Estimated by a model fitted to DFT

{"compound": "Pa-3 MgSe2 (100) covered by P6_3mc CdS (10-10)", "method": "ML-estimated r2SCAN+rVV10", "work of separation [J/m²]": 0.57}
{"compound": "R-3m PtCoO2 (01-12) covered by P4_2/mnm IrO2 (100)", "method": "ML-estimated r2SCAN+rVV10", "work of separation [J/m²]": 1.99}
{"compound": "CuAu (101) deposited on RuB2 (110) (ruthenium diboride structure)", "method": "ML-estimated r2SCAN+rVV10", "remark": "this method has passed no lab check, and failed one on pairs that react", "work of separation [J/m²]": 2.93}
{"compound": "F-43m CdSe (110) covered by Ibam SiSe2 (010)", "method": "ML-estimated r2SCAN+rVV10", "work of separation [J/m²]": 0.21}
{"compound": "Fm-3m YH2 (111) covered by Im-3m Ta (111)", "method": "ML-estimated r2SCAN+rVV10", "work of separation [J/m²]": 2.18}
{"compound": "Pm-3m Ti3AlN(110) on Fm-3m Cs2SnCl6(110)", "method": "ML-estimated r2SCAN+rVV10", "remark": "this method failed a lab check: work of separation", "work of separation [J/m²]": 1.77}
{"compound": "P3_121 GaPO4 (0001) covered by Fm-3m NiSi2 (111)", "method": "ML-estimated r2SCAN+rVV10", "remark": "this method failed a lab check: work of separation", "work of separation [J/m²]": 1.55}
{"compound": "Cmcm YGe3(010) on F-43m ZnSe(100)", "method": "ML-estimated r2SCAN+rVV10", "remark": "this method failed a lab check: work of separation", "work of separation [J/m²]": 1.67}